Estimated by a model fitted to DFT

{"formula": "Ta3S2(010)/SrGeO3(11-1)", "xc": "ML-predicted r2SCAN+rVV10", "remark": "this method failed a lab check: work of separation", "work of interfacial separation [J/m2]": 0.47}
{"formula": "ScTe(10-10)/YbPd(111)", "xc": "ML-predicted r2SCAN+rVV10", "work of interfacial separation [J/m2]": 1.33}